Machine-learning estimates (not first-principles results)

| Crystal | Symmetry | Functional | Bulk modulus B [GPa] |
|---|---|---|---|
| SiTa4Zn | I422, No. 97 | ML-r2SCAN meta-GGA | 214 |